The numbers that follow are not calculations or measurements: all are machine-learned estimates of what the specified method would give. Some random noise has been added.

When Ti on the Ga sublattice in the first coordination shell of the Zr_i defect in zinc-blende GaP is treated with ML-predicted HSE06, the pair dissociation energy (energy needed to split the neutral pair into isolated neutral defects) is 1.3 eV.
The entry for hafnon, HfSiO4 containing Fe on the Hf sublattice and an interstitial B atom as nearest neighbours records the ML-predicted HSE06 pair stabilization energy (energy saved by combining two neutral defects into a neutral complex) as about 7.88 eV.
For a system consisting of Re substituting for Al and S occupying one O site on neighbouring sites in rhombohedral LaAlO3 (remark: all defects neutral), the ML-predicted HSE06 pairwise binding energy is 0.5 eV.
What does ML-predicted HSE06 give for the binding energy (cost of moving the two defects far apart, all species neutral) of Si2N2O (Cmc21) containing a single Mo atom replacing N and Cl occupying one O site as nearest neighbours? 4.38 eV.
ML-predicted HSE06 predicts the neutral-pair binding energy for the nearest-neighbour pair of vanadium at an interstitial site and the B interstitial in cuprite Cu2O to be about 1.6 eV.
For the defect binding energy (pair and separate parts all uncharged, positive means bound) of a single C vacancy in the first coordination shell of an interstitial Hf atom in SiC (F-43m), ML-predicted HSE06 yields 3.9 eV.
The ML-predicted HSE06 functional places the pair binding energy for the first-neighbour pair formed by Pt at an interstitial site and Mg on the Ga sublattice in wurtzite GaN (remark: all defects neutral) at 3.1 eV.
